Calculated results with some random noise added

| Compound | Symmetry | Case | Functional | Remark | Result |
|---|---|---|---|---|---|
| α-Al2O3 | - | Ge_Al–La_Al complex | approximate HSE06 | - | transition level ε(-/+) measured from the VBM 5.75 eV |
| hafnon (HfO4Si) | - | N_O–Si_Hf complex | approximate HSE06 | - | transition level ε(+/3+) measured from the VBM 1.79 eV |
| quartz (O2Si) | P3_221 | B_Si–V_O complex | approximate HSE06 | - | transition level ε(0/+) measured from the VBM 4.72 eV |
| m-HfO2 | - | Si_Hf–F_i complex | approximate HSE06 | some electrons of Si_Hf–F_i(-3) may be the host's own; Si_Hf–F_i can rearrange into a lower defect | transition level ε(3-/-) measured from the VBM 4.88 eV |
| beta-Ga2O3 | C2/m | S_O | approximate HSE06 | S_O(+4) may not be converged; the host may rearrange around S_O(+4) | transition level ε(2+/4+) measured from the VBM 1.11 eV |
| c-BN | - | Mg_B–Mg_B complex | approximate HSE06 | - | transition level ε(2-/-) measured from the VBM 1.78 eV |
| 4H-CSi | - | As_Si–O_i complex | approximate HSE06 | - | transition level ε(-/+) measured from the VBM 1.98 eV |
| AlN (aluminum nitride) | - | Ca_Al–Li_Al complex | approximate HSE06 | - | transition level ε(3-/2-) measured from the VBM 2.8 eV |